Estimates for ideal, clean interfaces

## I4/mcm Mo2B(101) on Pnma Ir3Si4(100)
ML-predicted r2SCAN+rVV10 results
W_sep: 4.8 J/m^2

## cubic Li2AgSb (100)/tetragonal Ba2SnO4 (001)
ML-predicted r2SCAN+rVV10 results
W_sep: 0.8 J/m^2